Surrogate-model predictions

Within estimated DFT-HSE06, a substitutional calcium impurity at the gallium site complexed with a substitutional molybdenum impurity at the gallium site (Ca(Ga)–Mo(Ga)) in hexagonal gallium nitride is found to have an E_bind (isolated defects minus complex) for Fermi level at the conduction band minimum of 0.19 eV.
Within ML-DFT-HSE06, a substitutional calcium impurity at the germanium site complexed with a substitutional silicon impurity at the germanium site (Ca(Ge)–Si(Ge)) in alpha-quartz germanium dioxide (remark: shallow levels aren't counted) is found to have a (0/-) thermodynamic transition level above the valence band edge of 2.32 eV.
Within surrogate DFT-HSE06, a substitutional fluorine impurity at the oxygen site complexed with potassium in an interstitial position (F(O)–K(i)) in alpha-quartz silica (remark: shallow levels aren't counted) is found to have a (2+/0) thermodynamic transition level below the conduction band edge of 3.92 eV.
Within ML-estimated DFT-HSE06, a substitutional calcium impurity at the indium site complexed with chromium in an interstitial position (Ca(In)–Cr(i)) in bixbyite indium oxide in Ia-3, cubic (remark: shallow levels aren't counted) is found to have a (+/0) thermodynamic transition level above the valence band edge of 2.55 eV.
Within surrogate DFT-HSE06, a substitutional germanium impurity at the zirconium site complexed with a substitutional zinc impurity at the zirconium site (Ge(Zr)–Zn(Zr)) in monoclinic zirconia in P2_1/c, monoclinic (remark: shallow levels aren't counted) is found to have a (2+/+) thermodynamic transition level above the valence band edge of 0.27 eV.
A substitutional hafnium impurity at the magnesium site complexed with iron in an interstitial position (Hf(Mg)–Fe(i)) in rock-salt magnesium oxide was studied in ML-estimated DFT-HSE06, where its E_bind (isolated defects minus complex) for Hf(Mg)^2+ + Fe(i)^2+ -> (Hf(Mg)–Fe(i))^4+ equals -1.66 eV.
V(O)-mediated Se(O) diffusion in zirconium silicate (ZrSiO4) in I4_1/amd, tetragonal (zircon-type, net charge 0) was studied in ML-DFT-HSE06, where its migration barrier equals 4.28 eV.
A substitutional yttrium impurity at the hafnium site complexed with interstitial oxygen (Y(Hf)–O(i)) in HZO (HfZrO4) in Pc, monoclinic (an ordered alloy) was studied in estimated DFT-HSE06, where its E_bind (isolated defects minus complex) for Y(Hf)^- + O(i)^2- -> (Y(Hf)–O(i))^3- equals 0.11 eV.